Surrogate-model predictions

compound, symmetry, system, method, remark, result
monoclinic ZrO2, -, Mo_{Zr}–H_{i}, ML-HSE06 hybrid DFT, shallow levels aren't counted, charge-state transition level (1+/1−) referenced to the VBM 3.95 eV
MgO, Fm-3m, In_{Mg}–Cr_{i}, surrogate HSE06 hybrid DFT, -, pairing energy (positive means attraction) for In_{Mg}[1+] + Cr_{i}[3+] -> (In_{Mg}–Cr_{i})[4+] -1.42 eV
Y3Al5O12, Ia-3d, "As migration by the interstitial mechanism, garnet, charge -1", ML-predicted HSE06 hybrid DFT, -, migration barrier 0.64 eV
SiC, P63mc, "Ta migration by the interstitial mechanism, 4H, charge +3", surrogate r2SCAN meta-GGA, -, migration barrier 2.2 eV